Properties predicted by machine learning for known or invented materials (not simulated directly).

With ML-r²SCAN, we obtain for glassy SiO2–Al2O3–TiO2–Lu2O3 (40 mol% SiO2, 15.5 mol% Al2O3, 31 mol% TiO2, 13.5 mol% Lu2O3) (remark: a learned potential made the glass) a low-frequency dielectric constant of 10.4.

With ML-r²SCAN, we obtain for glassy HfO2–Y2O3–ZnO (81.4 mol% HfO2, 13 mol% Y2O3, 5.6 mol% ZnO) (remark: a learned potential made the glass) a low-frequency dielectric constant of 19.2.

With ML-r²SCAN, we obtain for amorphous Ge16Se56Te28 (remark: a learned potential made the glass) a low-frequency dielectric constant of 13.8.

Calculations on glassy Si0.8Sr0.1B0.1O0.59N0.84 with ML-r²SCAN (remark: a learned potential made the glass) yield a low-frequency dielectric constant of 7.49.

Calculations on glassy La2O3–TiO2–SiO2 (24.2 mol% La2O3, 47.2 mol% TiO2, 28.6 mol% SiO2) with ML-r²SCAN (remark: a learned potential made the glass) yield a low-frequency dielectric constant of 19.1.

Calculations on glassy HfO2–Al2O3–La2O3 (64.9 mol% HfO2, 29.7 mol% Al2O3, 5.4 mol% La2O3) with ML-r²SCAN (remark: a learned potential made the glass) yield a low-frequency dielectric constant of 15.3.

Calculations on glassy Na2O–Al2O3–TiO2 (44.1 mol% Na2O, 36 mol% Al2O3, 19.8 mol% TiO2) with ML-r²SCAN (remark: a learned potential made the glass) yield a low-frequency dielectric constant of 8.3.

With ML-r²SCAN, we obtain for glassy ZrO2–SiO2–Sc2O3 (43.6 mol% ZrO2, 44.7 mol% SiO2, 11.7 mol% Sc2O3) (remark: a learned potential made the glass) a low-frequency dielectric constant of 12.6.

Calculations on glassy Si56C44 (density 2.694 g/cm³) with ML-r²SCAN (remark: a learned potential made the glass) yield a low-frequency dielectric constant of 14.0.

With ML-r²SCAN, we obtain for glassy Hf0.85Zr0.15O0.26N1.16 (remark: a learned potential made the glass) a low-frequency dielectric constant of 27.1.

Calculations on glassy In2O3–SiO2–PbO (42.9 mol% In2O3, 48.6 mol% SiO2, 8.6 mol% PbO) with ML-r²SCAN (remark: a learned potential made the glass) yield a low-frequency dielectric constant of 11.9.

With ML-r²SCAN, we obtain for glassy SiO2–Na2O–P2O5–GeO2 (61.3 mol% SiO2, 14.1 mol% Na2O, 8.6 mol% P2O5, 16 mol% GeO2) (remark: a learned potential made the glass) a low-frequency dielectric constant of 5.20.

With ML-r²SCAN, we obtain for glassy Ta2O5–TiO2–Bi2O3 (33.3 mol% Ta2O5, 48.5 mol% TiO2, 18.2 mol% Bi2O3) (remark: a learned potential made the glass) a low-frequency dielectric constant of 25.1.

Calculations on amorphous Si92Hf8 oxynitride with 16% N with ML-r²SCAN (remark: a learned potential made the glass) yield a low-frequency dielectric constant of 5.13.

Calculations on glassy Ge47Te16S37 (at.%) with ML-r²SCAN (remark: a learned potential made the glass) yield a low-frequency dielectric constant of 20.4.

Calculations on amorphous Hf55W26La19 oxide with ML-r²SCAN (remark: a learned potential made the glass) yield a low-frequency dielectric constant of 17.2.

With ML-r²SCAN, we obtain for glassy In2O3–Ta2O5–ZnO (29.8 mol% In2O3, 22.9 mol% Ta2O5, 47.3 mol% ZnO) (remark: a learned potential made the glass) a low-frequency dielectric constant of 17.3.

Calculations on amorphous Nb71Fe29 oxide with ML-r²SCAN (remark: a learned potential made the glass) yield a low-frequency dielectric constant of 22.1.

Calculations on glassy ZrO2–HfO2–BaO (82 mol% ZrO2, 15 mol% HfO2, 3 mol% BaO) with ML-r²SCAN (remark: a learned potential made the glass) yield a low-frequency dielectric constant of 22.9.

With ML-r²SCAN, we obtain for amorphous Si47Ni53 at 2.685 g/cm³ (remark: a learned potential made the glass) a low-frequency dielectric constant of 17.0.

Calculations on amorphous Si62Zr26Ba12 oxynitride with 66% N with ML-r²SCAN (remark: a learned potential made the glass) yield a low-frequency dielectric constant of 13.4.

With ML-r²SCAN, we obtain for glassy Si10P6Se84 (at.%) (remark: a learned potential made the glass) a low-frequency dielectric constant of 7.7.

Calculations on glassy B2O3–Al2O3–P2O5–SiO2 (48.5 mol% B2O3, 26.2 mol% Al2O3, 19.4 mol% P2O5, 5.8 mol% SiO2) with ML-r²SCAN (remark: a learned potential made the glass) yield a low-frequency dielectric constant of 4.23.

Calculations on glassy SiO2–GeO2 (60 mol% SiO2, 40 mol% GeO2) with ML-r²SCAN (remark: a learned potential made the glass) yield a low-frequency dielectric constant of 4.42.